# Estimates from a network trained on simulations for known or invented materials (not calculations)

## LaMgGa2 in Pnma
ML-r2SCAN meta-GGA results
B0: 59 GPa

## Li2ZrN2 in P-3m1
ML-r2SCAN meta-GGA results
B0: 146 GPa

## HTlFe₄O₈ in F-43m, #216
ML-r2SCAN+U results
B0: 163 GPa

## Mn₂SiSe₄ olivine
ML-r2SCAN+rVV10 results
B0: 55 GPa